Properties predicted by machine learning (not simulated directly):

Compound & Symmetry & System & Theory & Remark & Result \\
\hline
Ba2ZrSn2S8 & C2/m & (001) surface & ML-r2SCAN+rVV10 & - & ionization potential 5.4 eV \\
barium metagermanate (BaGeO3) & No. 14 & Ba vacancy defect (VBa), optimal growth conditions for forming the defect & ML-r2SCAN with HSE06 band edges & further charges may be stable & formation energy (EF = Eg/2) 2.2 eV \\